- Ba3Al4Fe2Pt3O18 [Pm]: ML-r2SCAN meta-GGA K_0 117 GPa
- OsO₂/ZnO(0001̄) contact: ML-r2SCAN with HSE06 band edges (remark: this method failed a lab check) n-type SBH 1.12 eV
- rhombohedral MgAl₁₀O₁₆ [R3m, #160], zinc on the magnesium site: ML-r2SCAN with HSE06 band edges (remark: further charges may be stable) acceptor ionization energy (0/-) 6.68 eV
- monoclinic ZrSe₂O₈ [P2/c, #13], (100)-oriented surface: ML-r2SCAN meta-GGA surface formation energy 0.33 J/m²
- AlN(101̄0) on top of OsAl₂(101): ML-r2SCAN+rVV10 (remark: this method failed a lab check) work of separation W_sep 2.39 J/m²
- P4/nmm Ba2OTe(001) on Pm-3m SrTiO3(100): ML-r2SCAN+rVV10 with HSE06 band edges valence band offset ΔE_v (positive if lower in the substrate) 2.12 eV
- tetragonal Sm₁₆RuZn₇Sb₃₂ [I4̄2m, #121]: ML-r2SCAN+rVV10 (remark: 4f levels left out) predicted bandgap 0.00 eV
- tetragonal LiAg₄ [I4/m, #87]: ML-r2SCAN meta-GGA plasma energy ħω_p (r2SCAN) 7.86 eV
- SrTi₀.₅Sn₀.₅O₃/Sr₀.₅Pb₀.₅Hf₀.₅Ge₀.₅O₃ interface (substrate: NdGaO₃(001)): an ML model of a dielectric-dependent hybrid + SOC (remark: this method failed a lab check) valence band offset ΔE_v (positive if lower in the second layer) -1.18 eV
- single-layer PdSe₂ in contact with TaC(100): ML-r2SCAN+rVV10 with HSE06 band edges (remark: this method failed a lab check) n-type SBH 0.77 eV
- orthorhombic Ca₂GeO₄ [Imma, #74], (001)-oriented surface: ML-DFT (PBEsol) surface formation energy 0.86 J/m²
- AgSnBiVF4 [P1]: ML-rev-vdW-DF2 predicted bandgap 0.00 eV
- CaSnO₃/Ba₀.₅Pb₀.₅Hf₀.₇₅Ti₀.₂₅O₃ interface (substrate: Ba₀.₅Sr₀.₅TiO₃(001)): an ML model of a dielectric-dependent hybrid + SOC (remark: this method failed a lab check) valence band offset ΔE_v (positive if lower in the second layer) -1.47 eV
- triclinic Li₄CoF₇ [P1, #1]: ML-r2SCAN+U CBM effective mass 42 mₑ
- hexagonal Ca₂GaTaO₆ [P6̄, #174]: ML-r2SCAN meta-GGA (remark: without LO-TO splitting) highest-frequency Γ mode without LO–TO splitting 835 1/cm
- monoclinic La₂C₂Te [C2/m, #12]: ML-r2SCAN meta-GGA K_0 63 GPa
- Cu in Rh at 750 K: ML-r2SCAN meta-GGA Gibbs energy of GB segregation -0.24 eV
- monoclinic Ca₂Cu₂Rh [C2/c, #15]: ML-r2SCAN, quasi-harmonic to first order mean linear thermal expansion coefficient at 300 K from r2SCAN 14.4 10⁻⁶/K
- amorphous Ta58Cu16N26: ML-r2SCAN meta-GGA (remark: a learned potential made the glass; the modulus is about 15% above a fully relaxed glass's) Young modulus 190 GPa
- orthorhombic Ti₆NbIr₅ [Immm, #71]: ML-r2SCAN meta-GGA free-carrier plasma frequency 3.61 eV
- Fe(110) on ZrO₂(1̄11) (baddeleyite structure): ML-r2SCAN+rVV10 (remark: this method failed a lab check) work of separation W_sep 1.69 J/m²
- tetragonal MnRuIr₂ [P4/mmm, #123]: ML-r2SCAN meta-GGA plasma energy ħω_p (r2SCAN) 5.74 eV
- monoclinic Li₂Ga₂Ge₆Te₂S₉ [Cc, #9]: ML-r2SCAN+rVV10 predicted bandgap 1.48 eV
- orthorhombic Sm₆Zn₂Ga [Immm, #71]: ML-r2SCAN meta-GGA modulus of rigidity (G) 24.9 GPa